To the reader: each result here is what a machine-learned model estimates the named functional would give, not a calculation or measurement. Some random noise has been added.

We report the ML-predicted r2SCAN minimum segregation energy (interface minus semiconductor interior, at the most favourable site) for a substitutional Sb atom at the junction of NiGe (MnP type) and Si(111) (remark: an idealized interface) as -0.8 eV.
Density functional theory with ML-predicted r2SCAN+rVV10 puts the work of separation after relaxation for Cu(111)/Ti2N(111) with 3.1 atoms of Cl per square nanometre between film and substrate (remark: this method has passed no lab check, and failed one on pairs that react) at about 0.9 J/m^2.
For the v_B-Ni_i complex in c-boron nitride, we find the ML-predicted HSE06 pair binding energy for neutral defects (energy released on pairing) to be 11.61 eV.
We report the ML-predicted r2SCAN bulk-to-interface transfer energy (dopant energy at the best interface site minus that in the semiconductor) for the VN (rock salt)/Si(110) heterointerface hosting interstitial H (remark: an idealized interface) as about -1.5 eV.
Our ML-predicted r2SCAN+rVV10 estimate of the relaxed film-substrate work of separation for the interface between Au(001) and ReB2(10-10) containing 1.5 atoms/nm² of H (remark: this method has passed no lab check, and failed one on pairs that react) is 3.11 J/m^2.
In the case of a single F atom replacing S and a single Br atom replacing S side by side in WS2 monolayer, the binding energy (separated minus paired, all defects neutral) from ML-predicted HSE06 is about 1.19 eV.
The ML-predicted r2SCAN+rVV10 result for the film-substrate work of separation (including relaxation, with the impurity remaining on the surface where it is more stable) of the V(110)/PbF2(111) junction incorporating S at a dose of 1.2e15 cm^-2 (remark: this method failed a lab check: a work of adhesion's change between two substrates) is 0.4 J/m^2.
Next is the Cu(111)/MoSi-terminated Mo3Si(001) stack with 7.4 H atoms per square nanometre between the layers (remark: not checked against measurements), where ML-predicted r2SCAN puts the work of separation at 2.0 J/m^2.
According to ML-predicted r2SCAN, the relaxed work of separation for Ru(0001) deposited over 12.1 atoms/nm² of F on MgO(110) (remark: not checked against measurements) equals 1.4 J/m^2.
ML-predicted HSE06 predicts the E_bind for neutral pair from neutral constituents (> 0 is attractive) for interstitial B next to interstitial Sc in zinc-blende SiGe (F-43m, an ordered alloy) to be 2.4 eV.
Density functional theory with ML-predicted r2SCAN puts the relaxed work of separation (cost per unit area of detaching the film, with the impurity on the more favourable face) for NiAl(110) on N-terminated ε-TaN-type TaN(11-21) with 14.3 O atoms per square nanometre where the two meet (remark: not checked against measurements) at 2.00 J/m^2.
The ML-predicted r2SCAN number for the segregation energy (minimum dopant energy over interface sites minus its energy within the semiconductor) of Te at a site normally held by Ge where a-Al0.8Y0.2O1.5 meets Ge(001) (remark: an idealized interface; a learned potential made the glass) is about -2.0 eV.
Note on Si-terminated Mo3Si(110) coated with Pb(001), with C at a coverage of 3/4 ML at the boundary (remark: not checked against measurements): interfacial work of separation with ML-predicted r2SCAN is 0.8 J/m^2.
For the interfacial segregation energy for P on a host lattice site at the plane of contact between a-Y0.8Sr0.2O1.4 and Si(001) (remark: an idealized interface; a learned potential made the glass), the ML-predicted r2SCAN value is -0.80 eV.
The ML-predicted HSE06 complex binding energy (> 0 is attractive) for neutral defects for Fe in an interstitial position neighboring Fe on the Al site in wurtzite aluminium nitride is 1.8 eV.
For the Y2In/Si(111) interface with interstitial Zr (remark: an idealized interface), the interface segregation energy (lowest-energy interface site minus semiconductor bulk site) expected from ML-predicted r2SCAN is -2.9 eV.
For the pair dissociation energy (energy needed to split the neutral pair into isolated neutral defects) for Pd substituting for Te and an extra Zn atom on the monolayer on neighbouring sites in MoTe2 monolayer, the ML-predicted HSE06 value is 1.8 eV.
